Estimated by a model fitted to DFT

| formula | functional | remark | work of separation [J m-2] |
|---|---|---|---|
| monoclinic Ni3Sn4(20-1) deposited on L10 NbIr(110) | ML-r2SCAN+rVV10 | - | 3.55 |
| CsCl-type PrCd(110) deposited on hexagonal Tm(0001) | ML-r2SCAN+rVV10 | - | 2.12 |
| zinc blende-structured BN(110)–Na(110) interface | ML-r2SCAN+rVV10 | this method failed its lab check | 1.15 |
| rhombohedral CuInO2(11-20) deposited on chalcopyrite CuBS2(101) | ML-r2SCAN+rVV10 | - | 0.97 |
| Fm-3m LiBr(110) on C2/m Lu2Si2O7(110) | ML-r2SCAN+rVV10 | - | 0.59 |
| rock-salt TbAs(100) deposited on tetragonal MoSi2(001) | ML-r2SCAN+rVV10 | - | 1.54 |
| I4/mcm CuAl2(110) on R-3c CaCO3(10-14) | ML-r2SCAN+rVV10 | this method failed a lab check: work of separation | 1.02 |
| hexagonal Pt2Ge(10-10) deposited on olivine-type Ca2GeO4(100) | ML-r2SCAN+rVV10 | this method failed a lab check: work of separation | 1.08 |
| R-3c ZnCO3(10-14) on I-42d CuBS2(110) | ML-r2SCAN+rVV10 | - | 0.56 |
| orthorhombic NiSi(001) deposited on trigonal MgAl2C2(10-11) | ML-r2SCAN+rVV10 | this method failed a lab check: work of separation | 2.2 |
| cubic MgAg(111) deposited on monoclinic Te2O5(100) | ML-r2SCAN+rVV10 | this method failed a lab check: work of separation | 3.61 |
| orthorhombic Ru5Si3(010) deposited on rhombohedral Ti5Al2C3(0001) | ML-r2SCAN+rVV10 | - | 5.01 |